Machine-learning estimates, not calculations

Compound; Space group; System; Functional; Remark; Result
wurtzite GaN; -; Mg substituting for Ga neighboring Ti substituting for Ga; surrogate HSE06; -; binding energy E_b for neutral defects (positive means attraction) 3.33 eV
bixbyite In2O3; Ia-3; As on O's site next to interstitial Cu; ML-HSE06; -; binding energy E_b for neutral defects (positive means attraction) 1.68 eV
quartz (SiO2); P3221, trigonal; Te substituting for O neighboring the K interstitial; surrogate HSE06; shallow levels aren't counted; (2+/1+) CTL below the CBM 6.81 eV
diamond-cubic Ge; Fd-3m; As on Ge's site next to interstitial Li; surrogate HSE06; shallow levels aren't counted; (2+/0) CTL above the VBM 0.56 eV